Formula  Space group  Functional  ωp [eV]
GdNi₂Sn  Fm-3m, No. 225  ML-r2SCAN meta-GGA  3.88
Mg₅Zn₅Al  P-1, No. 2  ML-r2SCAN meta-GGA  5.98